Estimates, from a fitted model

Columns: ML-estimated smallest direct gap [eV]; ML-estimated volume per atom [Å³]; ML-estimated static relative permittivity; ML-estimated shear modulus [GPa]; ML-estimated modulus of compression [GPa]
PdCl3 2.0 23.2 5.9 9 20.5
CsPrGeS₄ 3.3 28.1 11.2 13 23.7
MoSe0.3S1.7 1.7 18.13 12.6 39 55
Ga1.33Fe0.67O3 3.2 10.36 15.2 80 201
SnS₀.₁₈Te₀.₈₂ 0.14 30.5 125 20 38.7
Y₃Ag₁₁Bi₄O₁₆ 2.4 15.89 15.8 26 66
Tb0.95Nb0.05CuS3 1.4 19.61 14.8 30 70
Na₂MoO₆ (No. 136) 4.1 13.90 7.1 18 36.0
platinum(IV) bromide 1.5 28.3 5.5 8 16.3
Cs2Zn0.2Pt0.8Sn3Se8 1.8 31.8 11.7 11 19.8
Ge0.76Pd0.24S 1.4 20.6 17.6 22 41.3
SrB₂C₂ 1.4 11.67 16.8 80 99
CuWS₄ 1.5 21.0 10.4 18 31.2
TlH3 3.5 14.58 16.5 10 19.0
Cs2AgBiBr5.42I0.58 2.5 36.9 12.9 9 22.5
GaKSe4Zn2 2.8 25.8 9.2 17 33.4
KGeAs 1.0 27.4 12.3 19 35.7
Cs₂AgBiI₅.₆Br₀.₄ 1.9 42.9 13.1 8.0 18.8
SrSmCuSe₃ 2.2 24.8 14.1 26 51
Ca₂PtO₄ 2.9 12.36 11.5 61 138
K2Na2LiGaTe4 2.0 31.7 10.3 8 19.0
BaHg₂N₂ (No. 164) 1.0 20.0 22.9 27 60
TmSrCuO3 3.8 15.35 12.2 43 106
Ba₀.₃Ca₀.₇TiO₃ 3.9 11.79 491 100 155